ML-DFT-r2SCAN predicts that Pt6Ru11InY15 [I-4m2] has an elastic constant (C12) of 83 GPa.
ML-r2SCAN + SOC gives Sr2Ba4Sb4As2O21 [P-1] a valence spin splitting coefficient α of 0.0000 eV Å.